Machine-learning estimates, not calculations

ThNi2 (0001) (P6/mmm)/TaN (10-10) (P-6m2) junction
functional: estimated r2SCAN+rVV10
ideal work of separation (W_sep): 2.9 J/m2

TaRu (101) (P4/mmm)/TbVO4 (100) (I41/amd) junction
functional: estimated r2SCAN+rVV10
remark: this method failed a lab check: work of separation
ideal work of separation (W_sep): 2.04 J/m2

ScPt3 (110) (Pm-3m)/NbGe2 (10-10) (P6222) junction
functional: estimated r2SCAN+rVV10
ideal work of separation (W_sep): 4.03 J/m2

NbGe2 (10-10) (P6222)/LaPb3 (110) (Pm-3m) junction
functional: estimated r2SCAN+rVV10
ideal work of separation (W_sep): 2.1 J/m2

ZrSiSe (001) (P4/nmm)/SrTe (100) (Fm-3m) junction
functional: estimated r2SCAN+rVV10
remark: this method failed a lab check: work of separation
ideal work of separation (W_sep): 0.33 J/m2

Fm-3m GdSb(100) on P42/mnm MgF2(110)
functional: estimated r2SCAN+rVV10
remark: this method failed a lab check: work of separation
ideal work of separation (W_sep): 0.91 J/m2

Ta2Ni (110) (I4/mcm)/SiSe2 (010) (Ibam) junction
functional: estimated r2SCAN+rVV10
remark: this method failed a lab check: work of separation
ideal work of separation (W_sep): 2.55 J/m2

Pm-3m SmRh(111) on Fm-3m Li2Se(110)
functional: estimated r2SCAN+rVV10
remark: this method failed a lab check: work of separation
ideal work of separation (W_sep): 1.2 J/m2

MgGeP2 (001) (I-42d)/AlGaAs2 (100) (P-4m2) [zincblende (110)] junction
functional: estimated r2SCAN+rVV10
ideal work of separation (W_sep): 1.57 J/m2

TiO (201) (C2/m)/NbIr (100) (P4/mmm) junction
functional: estimated r2SCAN+rVV10
ideal work of separation (W_sep): 3.73 J/m2

NbP (103) (I41md)/SbI3 (01-12) (R-3) junction
functional: estimated r2SCAN+rVV10
remark: this method failed a lab check: work of separation
ideal work of separation (W_sep): 0.84 J/m2

MoTe2 (001) (P21/m)/Co2Al9 (101) (P21/c) junction
functional: estimated r2SCAN+rVV10
ideal work of separation (W_sep): 1.31 J/m2

CaO (100) (Fm-3m)/CdP2 (100) (Pna21) junction
functional: estimated r2SCAN+rVV10
ideal work of separation (W_sep): 0.56 J/m2

Pm-3m RuAl(111) on I4/mmm NbGa3(001)
functional: estimated r2SCAN+rVV10
ideal work of separation (W_sep): 4.25 J/m2

CuScS2 (11-20) (P3m1)/TbNiSb (110) (F-43m) junction
functional: estimated r2SCAN+rVV10
ideal work of separation (W_sep): 1.47 J/m2

RbHoSe2 (10-14) (R-3m)/CuGaS2 (101) (I-42d) junction
functional: estimated r2SCAN+rVV10
ideal work of separation (W_sep): 0.6 J/m2

R-3m As(0001) on P63/mmc Cr2AlC(0001)
functional: estimated r2SCAN+rVV10
ideal work of separation (W_sep): 2.27 J/m2

Fm-3m Co2MnGe(111) on Fm-3m Au(100)
functional: estimated r2SCAN+rVV10
ideal work of separation (W_sep): 3.23 J/m2

Zr (0001) (P63/mmc)/GaP (110) (F-43m) junction
functional: estimated r2SCAN+rVV10
remark: this method failed a lab check: work of separation
ideal work of separation (W_sep): 2.74 J/m2

MnPS3 (001) (C2/m)/AlN (0001)A (P63mc) junction
functional: estimated r2SCAN+rVV10
ideal work of separation (W_sep): 1.1 J/m2

Cu2GeTe3 (010) (Imm2)/FeB (110) (Pnma) junction
functional: estimated r2SCAN+rVV10
ideal work of separation (W_sep): 1.29 J/m2

LaMg3 (100) (Fm-3m)/Nb3Sn (100) (Pm-3n) junction
functional: estimated r2SCAN+rVV10
ideal work of separation (W_sep): 2.63 J/m2

Im-3m Na(110) on P63/mmc AuSn(10-11)
functional: estimated r2SCAN+rVV10
ideal work of separation (W_sep): 1.47 J/m2

SiO2 (001) (I-42d)/HfO2 (110) (Fm-3m) junction
functional: estimated r2SCAN+rVV10
ideal work of separation (W_sep): 2.85 J/m2